# ML estimates for materials that may not exist (not simulated directly)

ML-r2SCAN run on amorphous Si22.5Y15La4.2O27.4N30.9 (remark: a learned potential made the glass) finished: εs = 15
ML-r2SCAN run on amorphous Al20.6Hf14.3Si1.8O63.2 (remark: a learned potential made the glass) finished: εs = 12
ML-r2SCAN run on amorphous Si19.6La9.3Al9.3B6.2O13.3N42.2 (remark: a learned potential made the glass) finished: εs = 13
ML-r2SCAN run on amorphous germanium-phosphorus-tellurium-sulfur (16 at.% Ge, 17 at.% P, 31 at.% Te and 36 at.% S) (remark: a learned potential made the glass) finished: εs = 13
ML-r2SCAN run on amorphous Si34.6Mg3O43.1N19.4 (remark: a learned potential made the glass) finished: εs = 5.7
ML-r2SCAN run on amorphous Si33.5Na7.4O36.1N23.1 (remark: a learned potential made the glass) finished: εs = 6.4
ML-r2SCAN run on amorphous Hf47Al18Zr18Si17 oxide (remark: a learned potential made the glass) finished: εs = 15
ML-r2SCAN run on amorphous Si13.2Hf13.2La8.3O65.3 (remark: a learned potential made the glass) finished: εs = 13
ML-r2SCAN run on amorphous La24.5W5.7Si5.3O64.5 (remark: a learned potential made the glass) finished: εs = 20
ML-r2SCAN run on amorphous Ge5Te3Se2 (remark: a learned potential made the glass) finished: εs = 28
ML-r2SCAN run on amorphous Se78Zr14Ta5Si3 oxide (remark: a learned potential made the glass) finished: εs = 11
ML-r2SCAN run on amorphous Hf20.8Ca11.7Ta4O63.4 (remark: a learned potential made the glass) finished: εs = 17
ML-r2SCAN run on amorphous Si76La24 oxynitride with 20% N (remark: a learned potential made the glass) finished: εs = 10
ML-r2SCAN run on amorphous Zn47Ge20Zr18In15 oxide (remark: a learned potential made the glass) finished: εs = 15
ML-r2SCAN run on amorphous Si90B10 oxynitride with 79% N (remark: a learned potential made the glass) finished: εs = 7.4
ML-r2SCAN run on amorphous Hf19.5Lu7.7Nb6.4O66.4 (remark: a learned potential made the glass) finished: εs = 19
ML-r2SCAN run on amorphous Al11.3Ga11.3In10Zn9.2O58.2 (remark: a learned potential made the glass) finished: εs = 12
ML-r2SCAN run on amorphous zirconium-iron-copper (38 at.% Zr, 32 at.% Fe and 30 at.% Cu, 2.679 g/cc) (remark: a learned potential made the glass) finished: εs = 17
ML-r2SCAN run on amorphous Al38Nb24Th23Te15 oxide (remark: a learned potential made the glass) finished: εs = 16
ML-r2SCAN run on amorphous Fe48Si30P22 oxide (remark: a learned potential made the glass) finished: εs = 7.0
ML-r2SCAN run on amorphous In27.3P9.1O63.6 (remark: a learned potential made the glass) finished: εs = 13
ML-r2SCAN run on amorphous Al25.4Ti5Sr4.6Ta3.5O61.5 (remark: a learned potential made the glass) finished: εs = 12
ML-r2SCAN run on amorphous Si16.2Sr10.2Ta8.8O64.7 (remark: a learned potential made the glass) finished: εs = 10
ML-r2SCAN run on amorphous Ti7N3 (2.551 g/cc) (remark: a learned potential made the glass) finished: εs = 17
ML-r2SCAN run on amorphous Si18.5Mg11.6B8.5O61.4 (remark: a learned potential made the glass) finished: εs = 5.5
ML-r2SCAN run on amorphous germanium-arsenic-selenium (36 at.% Ge, 28 at.% As and 36 at.% Se) (remark: a learned potential made the glass) finished: εs = 17
ML-r2SCAN run on amorphous titanium-arsenic-tellurium (18 at.% Ti, 17 at.% As and 65 at.% Te) (remark: a learned potential made the glass) finished: εs = 26
ML-r2SCAN run on amorphous Na22.3Si16.6Ta4.8O56.3 (remark: a learned potential made the glass) finished: εs = 7.2
ML-r2SCAN run on amorphous Hf43Al26Mo23Y8 oxynitride with 46% N (remark: a learned potential made the glass) finished: εs = 21
ML-r2SCAN run on amorphous La26.6Mg9.4Hf4.9O59.1 (remark: a learned potential made the glass) finished: εs = 24
ML-r2SCAN run on amorphous As20Ga26Te37Se17 (remark: a learned potential made the glass) finished: εs = 17
ML-r2SCAN run on amorphous Zn51Ta36Si13 oxide (remark: a learned potential made the glass) finished: εs = 14